Estimated by a model fitted to DFT

When the nearest-neighbour configuration of substitutional Se on the O site and a single Sn atom replacing Ge in alpha-quartz GeO2 is calculated with estimated HSE06, the neutral-state association energy is 0.09 eV.